{"formula": "triclinic TaSbF10", "sg": "P-1, #2", "case": "(01-4) surface, from the bulk band edges", "xc": "ML-r2SCAN+rVV10", "valence band maximum below the vacuum level [eV]": 11.06}
{"formula": "amorphous Ge71Ni25Ta4 oxide", "xc": "ML-r2SCAN with HSE06's shift", "remark": "a learned potential made the glass; this method failed a lab check", "predicted optical band gap (Tauc) [eV]": 4.44}
{"formula": "orthorhombic Co5YPd6", "sg": "Cmmm, #65", "xc": "ML-r2SCAN meta-GGA", "formation enthalpy [eV atom⁻¹]": -0.17}
{"formula": "1L SnSe2 on a CoSi2(110) electrode", "xc": "ML-r2SCAN+rVV10 with HSE06 band edges", "remark": "this method failed a lab check", "Ec − EF at the interface [eV]": 0.29}